Estimates, from a fitted model

# ML-estimated lattice thermal conductivity [W/(m K)]; ML-estimated thermal conductivity [W/m·K]; ML-estimated Debye temperature [K]; ML-estimated heat of formation [eV per atom]; ML-estimated volume per atom [Å^3]
LuNiAl4 | 5.7 36.3 408 -0.54 16.84
F-43m TaCoGe | 15 12.3 403 -0.46 15.16
Ca2GeSe4 | 1.4 1.48 236 -1.41 27.6
Zn3Ge2TeSe4 | 2.0 1.36 223 -0.52 24.5
O15ICl6 | 1.3 1.63 201 -0.07 16.45
P-3m1 SiSeS | 5.0 4.97 183 -0.72 26.5
Sr0.92Fe3.84Os0.16Sb12.04 | 1.6 1.72 288 -0.19 22.7
Cd2SnBi2 | 0.9 9.8 121 0.01 30.0
Ag2Hg3Se4 | 0.31 0.431 138 -0.20 25.5
P2S3 | 3.3 2.91 226 -0.25 23.1
TmInAu | 3.6 17.4 220 -0.79 21.7
MgP2Sn | 14 7.8 346 -0.42 24.7
CMg2Sb2 | 3.3 3.88 289 -0.05 21.0
LaAlRu2 | 5.1 14.1 249 -0.43 18.49
YbZn2Cd2 | 2.2 36.5 212 -0.29 21.4
SnBiS3 | 1.4 0.97 209 -0.45 24.2
MgBe2Sb2 | 4.9 5.8 318 -0.17 19.78
Si3Ru | 9 13.6 553 -0.28 13.96
Ce0.8372Pd0.0728Fe4Sb11.97 | 1.4 1.83 300 -0.22 22.2
R-3 SnSbTe3 | 0.59 0.55 164 -0.19 32.6
Ba3GaAg3Sb4 | 1.0 0.95 212 -0.70 30.1
Nb2CCl2 | 17 16.4 312 -1.19 16.90
SrAg2S2 | 1.2 1.08 233 -1.05 22.1
I4/mmm Mn4Ti8Yb | 8 5.5 371 -0.14 16.42